# Output of a DFT surrogate for known or invented materials (not first-principles results)

formula & method & density [g/cm³] \\
\hline
Mg$_{0.63}$Si$_{0.3}$Sr$_{0.07}$O$_{x}$N$_{y}$ glass (N/(N+O) = 0.08) & an ML model of a learned potential & 3.00 \\
GeO$_{x}$N$_{y}$ glass (N/(N+O) = 0.2) & an ML model of a learned potential & 3.60 \\
Si$_{0.81}$Ta$_{0.19}$O$_{x}$N$_{y}$ glass (N/(N+O) = 0.05) & an ML model of a learned potential & 3.19 \\
As$_{12}$Ge$_{45}$Sb$_{9}$Si$_{34}$ glass & an ML model of a learned potential & 4.53 \\
Sc$_{0.5}$Mg$_{0.3}$Si$_{0.2}$O$_{1.45}$ glass & an ML model of a learned potential & 3.35 \\
Si$_{0.59}$Ta$_{0.33}$Ti$_{0.08}$O$_{2.165}$ glass & an ML model of a learned potential & 3.83 \\
Ge$_{0.66}$Y$_{0.34}$O$_{x}$N$_{y}$ glass (N/(N+O) = 0.4) & an ML model of a learned potential & 4.57 \\
Al$_{0.58}$Si$_{0.42}$O$_{x}$N$_{y}$ glass (N/(N+O) = 0.34) & an ML model of a learned potential & 2.84 \\